Surrogate-model predictions

Compound	Method	Work of separation [J/m²]
film of Ni₃Sn₄(201̄) on Y₂C(0001)	estimated r2SCAN+rVV10	2.7